ML estimates for possibly hypothetical materials (not first-principles results)

Calculations on Mg₅Y₄Sr (space group P4/mmm) with ML-DFT-r2SCAN yield a square root of the mean-square Fermi velocity of 3.25 ×10⁵ m/s.
With ML-DFT-r2SCAN, we obtain for BiRhPu (space group Pc) a square root of the mean-square Fermi velocity of 1.18 ×10⁵ m/s.
Calculations on Au₅SnSc₆ (space group Immm) with ML-DFT-r2SCAN yield a square root of the mean-square Fermi velocity of 4.37 ×10⁵ m/s.
With ML-DFT-r2SCAN, we obtain for KNiBi (space group P-62m) a square root of the mean-square Fermi velocity of 3.37 ×10⁵ m/s.
With ML-DFT-r2SCAN, we obtain for Fe₄InCr₂La₂Te₁₂ (space group Pmm2) a square root of the mean-square Fermi velocity of 2.10 ×10⁵ m/s.
With ML-DFT-r2SCAN, we obtain for La8NiPd2 (space group C2/m) a square root of the mean-square Fermi velocity of 2.61 ×10⁵ m/s.
With ML-DFT-r2SCAN, we obtain for Sr2ZnPt4Ge3 (space group P-4m2) a square root of the mean-square Fermi velocity of 5.46 ×10⁵ m/s.
Calculations on Pt4Cu3 (space group P1) with ML-DFT-r2SCAN yield a square root of the mean-square Fermi velocity of 2.70 ×10⁵ m/s.
With ML-DFT-r2SCAN, we obtain for Ba2NiRhSn6 (space group R-3m) a square root of the mean-square Fermi velocity of 4.73 ×10⁵ m/s.
Calculations on Tc₃Al₃HfCa₂ (space group P-3) with ML-DFT-r2SCAN yield a square root of the mean-square Fermi velocity of 2.91 ×10⁵ m/s.
With ML-DFT-r2SCAN, we obtain for Sb4Si11 (space group P-1) a square root of the mean-square Fermi velocity of 4.19 ×10⁵ m/s.
Calculations on NiCu₃Se₄ (space group P-43m) with ML-DFT-r2SCAN yield a square root of the mean-square Fermi velocity of 3.24 ×10⁵ m/s.